Machine-learning estimates, not calculations

- monoclinic HfZrO₄ (space group Pc, #7), barium at the zirconium position neighboring lutetium at the hafnium position, an ordered alloy: estimated HSE06 (remark: shallow levels aren't counted) transition level above valence band (0/-1) 0.89 eV
- α-Al₂O₃, indium at the aluminum position neighboring titanium at the aluminum position: ML-predicted HSE06 binding energy (positive if they attract) (Fermi level at the conduction band's bottom) -0.23 eV
- rutile SnO₂, copper at the tin position neighboring tellurium at the oxygen position: estimated HSE06 binding energy (positive if they attract) (Cu_Sn(0) + Te_O(+2) → Cu_Sn–Te_O(+2)) 4.25 eV
- zincblende SiGe (space group F4̄3m, #216), boron at the germanium position neighboring sulfur at the silicon position, an ordered alloy: surrogate HSE06 (remark: shallow levels aren't counted) transition level above valence band (+1/0) 0.7 eV
- baddeleyite-type HfO₂, aluminum at the hafnium position neighboring a native oxygen interstitial: ML-HSE06 binding energy (positive if they attract) (Al_Hf(-1) + O_i(-2) → Al_Hf–O_i(-3)) 0.03 eV
- cubic Sc₂O₃ (space group Ia3̄, #206), titanium at the scandium position neighboring zirconium at the scandium position: ML-estimated HSE06 binding energy (positive if they attract) (Ti_Sc(-1) + Zr_Sc(-1) → Ti_Sc–Zr_Sc(-2)) 0.06 eV
- rhombohedral LaAlO₃ (space group R3̄c, #167), scandium at the aluminum position neighboring the sodium interstitial: estimated HSE06 (remark: shallow levels aren't counted) transition level above valence band (+2/+1) 0.1 eV
- monoclinic InGaZnO₄ (space group P2/m, #10), tungsten at the zinc position neighboring yttrium at the zinc position, an ordered alloy: ML-predicted HSE06 binding energy (positive if they attract) (W_Zn(+1) + Y_Zn(+1) → W_Zn–Y_Zn(+2)) -0.19 eV